Output of a DFT surrogate (not first-principles results)

the cubic SrO(100)/tetragonal CuGaTe₂(110) heterojunction was studied in ML-r2SCAN+rVV10 with HSE06 band edges, where its band offset VBM(film) − VBM(substrate) equals -1.88 eV.
the cubic LiH(100)/cubic GaAs(110) heterojunction was studied in ML-r2SCAN+rVV10 with HSE06 band edges, where its band offset VBM(film) − VBM(substrate) equals -1.40 eV.
Within ML-r2SCAN+rVV10 with HSE06 band edges, the cubic SrF₂(110)/cubic C(111) heterojunction, fit 3 is found to have a band offset VBM(film) − VBM(substrate) of -1.39 eV.
Within ML-r2SCAN+rVV10 with HSE06 band edges, the rhombohedral NaHF₂(011̄2)/cubic Cu₂O(111) heterojunction is found to have a band offset VBM(film) − VBM(substrate) of -5.51 eV.
Within ML-r2SCAN+rVV10 with HSE06 band edges, the cubic KCl(100)/rhombohedral RhF₃(101̄4) heterojunction is found to have a band offset VBM(film) − VBM(substrate) of -1.18 eV.
Within ML-r2SCAN+rVV10 with HSE06 band edges, the orthorhombic NdBO₃(100)/tetragonal MnF₂(100) heterojunction (remark: 4f levels left out) is found to have a band offset VBM(film) − VBM(substrate) of -0.70 eV.
Within ML-r2SCAN+rVV10 with HSE06 band edges, F-43m AlSb(111)B on P-3m1 CaZn2P2(0001) is found to have a band offset VBM(film) − VBM(substrate) of 0.04 eV.
the tetragonal CoF₂(110)/tetragonal Ba₃TiS₅(001) heterojunction was studied in ML-r2SCAN+rVV10 with HSE06 band edges, where its band offset VBM(film) − VBM(substrate) equals -1.99 eV.
the rhombohedral RbDyS₂(112̄0)/tetragonal CuGaS₂(110) heterojunction was studied in ML-r2SCAN+rVV10 with HSE06 band edges (remark: 4f levels left out), where its band offset VBM(film) − VBM(substrate) equals -0.82 eV.
the tetragonal ZnSnSb₂(110)/tetragonal TmOI(001) heterojunction was studied in ML-r2SCAN+rVV10 with HSE06 band edges (remark: 4f levels left out), where its band offset VBM(film) − VBM(substrate) equals 2.10 eV.
Within ML-r2SCAN+rVV10 with HSE06 band edges, the cubic Li₂O(111)/cubic Ag₂MoO₄(111) heterojunction is found to have a band offset VBM(film) − VBM(substrate) of 0.06 eV.
Within ML-r2SCAN+rVV10 with HSE06 band edges, Ia-3 Dy2O3(110) on Pna21 MgSiN2(100), fit 2 (remark: 4f levels left out) is found to have a band offset VBM(film) − VBM(substrate) of -1.33 eV.